{"compound": "amorphous B0.53C0.33N0.14 (ρ = 2.530 g/cm³)", "method": "ML-r²SCAN+rVV10", "remark": "a learned potential made the glass", "Young's modulus (Y) [GPa]": 326}
{"compound": "K0.5Ag0.5TaO3–AgNbO3 heterointerface on a (001) SrTiO3 substrate", "method": "an ML model of a dielectric-dependent hybrid+SOC", "remark": "this method failed a lab check", "conduction band offset ΔE_c (positive if lower in K0.5Ag0.5TaO3) [eV]": -0.73}
{"compound": "Zr7SnO16", "space_group": "P-1", "method": "ML-r²SCAN", "bulk modulus B [GPa]": 189}
{"compound": "Sr(111) on VSi2(11−21) (C40 structure)", "method": "ML-r²SCAN+rVV10", "remark": "this method failed a lab check", "work of interfacial separation per unit area [J/m^2]": 1.77}
{"compound": "Y2Zr6O15", "space_group": "P21", "method": "ML-r²SCAN", "shear modulus [GPa]": 86}
{"compound": "VGe2O6", "space_group": "No. 61", "method": "ML-r²SCAN+U", "estimated E_gap [eV]": 1.42}
{"compound": "lanthanum platinum bismuthide", "space_group": "No. 216", "system": "(100) surface", "method": "ML-r²SCAN", "OOH adsorption energy using the regularized-restored SCAN (r²SCAN) functional [eV]": 2.63}
{"compound": "InAl3N4", "space_group": "Cm", "system": "Ga on Al's site", "method": "an ML model of the study of a defect (r²SCAN, against HSE06's band edges)", "remark": "further charges may be stable", "defect formation energy E_f (E_F at midgap, most favorable chemical potentials) [eV]": -0.07}
{"compound": "Sr4GeAs4", "space_group": "No. 137", "system": "Ge interstitial", "method": "ML-HSE06", "remark": "further charges may be stable", "transition level ε(0/+) measured from the VBM [eV]": 0.68}
{"compound": "Cs2RbEr2Ge3AuS11", "space_group": "No. 194", "method": "ML-r²SCAN and r²SCAN+rVV10", "electronic dielectric constant": 4.57}
{"compound": "amorphous Si69Hf31 oxynitride with 30% N", "method": "ML-r²SCAN with HSE06's shift", "remark": "a learned potential made the glass; this method failed a lab check", "estimated Tauc gap energy E_T [eV]": 4.49}
{"compound": "Ir8PdZnB6", "space_group": "No. 47", "system": "(103) surface", "method": "ML-RPBE", "energy of hydrogen adsorption with the revised Perdew–Burke–Ernzerhof (RPBE) functional [eV]": -0.46}
{"compound": "WSi2(110)/ML Bi2Te3", "method": "ML-r²SCAN+rVV10", "unrelaxed work of separation W_sep [J/m^2]": 1.29}
{"compound": "Sr6Ag2ClF17", "space_group": "No. 63", "system": "(150) surface", "method": "ML-r²SCAN", "E_surf [J/m^2]": 0.46}
{"compound": "BiPSe3", "space_group": "No. 11", "system": "(103) surface, from the bulk band edges", "method": "ML-r²SCAN+rVV10", "ionization potential (IP) [eV]": 5.36}
{"compound": "Hf2Cu", "space_group": "I4/mmm", "method": "ML-r²SCAN", "remark": "without LO-TO splitting", "ω_max(Γ) [cm⁻¹]": 184}